Surrogate-model predictions

Within surrogate r2SCAN+rVV10, P6422 TaSi2(10-11) on R-3m KTbS2(0001) (remark: this method failed a lab check: work of separation) is found to have an ideal work of separation (W_sep) of 0.42 J m⁻². a CrB-type NiB (111)/413 MAX phase AlTi4N3 (0001) stack was studied in surrogate r2SCAN+rVV10, where its ideal work of separation (W_sep) equals 5.06 J m⁻². Within surrogate r2SCAN+rVV10, P42/mnm Ti2N(111) on Fm-3m Al(100) is found to have an ideal work of separation (W_sep) of 3.4 J m⁻². Within surrogate r2SCAN+rVV10, Nb (110) on ZrSi (210) (remark: this method has passed no lab check, and failed one on pairs that react) is found to have a separation work of 3.58 J m⁻². I4/mmm TiH2(112) on Fm-3m LaMg3(110) was studied in surrogate r2SCAN+rVV10, where its ideal work of separation (W_sep) equals 2.15 J m⁻². Within surrogate r2SCAN+rVV10, a cubic TiN (100)/tetragonal SrTiN2 (001) stack (remark: this method failed a lab check: work of separation) is found to have an ideal work of separation (W_sep) of 0.76 J m⁻². Within surrogate r2SCAN+rVV10, Mg (0001) on CaCO3 (10−14) (remark: this method failed a lab check: a work of adhesion's change between two substrates) is found to have a separation work of 0.46 J m⁻². a cubic Pd3Sn (100)/orthorhombic Y3Ge5 (001) stack was studied in surrogate r2SCAN+rVV10, where its ideal work of separation (W_sep) equals 4.09 J m⁻².